Surrogate-model predictions

compound	theory	remark	result
interface between Ir(001) and MoO2(100)	ML-predicted r2SCAN+rVV10	this method has passed no lab check, and failed one on pairs that react	work of separation (WoS) 2.3 J/m^2
Cu6Sn5(100) (C2/c)/ZrTe2(0001) (P-3m1) stack	ML-predicted r2SCAN+rVV10	-	work of interfacial separation 0.5 J/m^2
W2B(001) (I4/mcm)/BiI3(0001) (R-3) stack	ML-predicted r2SCAN+rVV10	this method failed a lab check: work of separation	work of interfacial separation 1.2 J/m^2
Cmcm Y3Ge4(001) on P63mc GaN(0001)B	ML-predicted r2SCAN+rVV10	this method failed a lab check: work of separation	work of interfacial separation 2.9 J/m^2
Pm-3m TbZn(110) on P6/mmm TiB2(10-12)	ML-predicted r2SCAN+rVV10	-	work of interfacial separation 3.2 J/m^2
WC(10-11) (P-6m2)/LaMg2(111) (Fd-3m) stack	ML-predicted r2SCAN+rVV10	-	work of interfacial separation 3 J/m^2
Mo5Si3(110) (I4/mcm)/TmAu(100) (Pm-3m) stack	ML-predicted r2SCAN+rVV10	-	work of interfacial separation 3.4 J/m^2
LaZn(110) (Pm-3m)/PdCu3(100) (Pm-3m) stack	ML-predicted r2SCAN+rVV10	-	work of interfacial separation 3 J/m^2
Fm-3m Co2MnSi(111) on Fm-3m PaN(111)	ML-predicted r2SCAN+rVV10	-	work of interfacial separation 4.7 J/m^2
Ta2GaC(0001) (P6_3/mmc)/ZnSb(010) (Pbca) stack	ML-predicted r2SCAN+rVV10	this method failed a lab check: work of separation	work of interfacial separation 2.7 J/m^2
R-3c InF3(10-14) on I41/a CaMoO4(001)	ML-predicted r2SCAN+rVV10	-	work of interfacial separation 1.2 J/m^2
ZrSi2(001) (Cmcm)/Ba3SnO(110) (Pm-3m) stack	ML-predicted r2SCAN+rVV10	-	work of interfacial separation 1.2 J/m^2